Estimates for ideal, clean interfaces

When cubic LaRh₂(100) covered by hexagonal Nb₅N₆(101̄0) is calculated with ML-estimated r2SCAN+rVV10, the work of separation (WoS) is 3.6 J/m².
We ran ML-estimated r2SCAN+rVV10 on hexagonal LaSeF(101̄0) covered by orthorhombic Y₃Ge₅(001) (remark: this method failed a lab check: work of separation) and found that its work of separation (WoS) is 0.97 J/m².
We ran ML-estimated r2SCAN+rVV10 on orthorhombic SiSe₂(010) covered by cubic TbHg(100) (remark: this method failed a lab check: work of separation) and found that its work of separation (WoS) is 2.41 J/m².
When hexagonal ThNi₂(0001) covered by cubic MgAu(111) is calculated with ML-estimated r2SCAN+rVV10, the work of separation (WoS) is 2.72 J/m².